SnS2 (R-3m), Ir on Sn's site / ML-hybrid DFT (HSE06) (remark: further charges may be stable) / E(0/1+) - E_VBM: 0.74 eV